Neural-network predictions for possibly hypothetical materials (not simulated directly)

[an ML model of the study of adsorption in HSE06 (starting from r2SCAN's structures)] Al2Zn3In in Cm, (010) surface: H adsorption energy (HSE06) = 0.06 eV
[ML-r2SCAN+rVV10 with HSE06 band edges] cubic Al(100)/trigonal Ba3MgNb2O9(01-11) Schottky contact (remark: this method failed a lab check): Schottky barrier height for electrons = 0.40 eV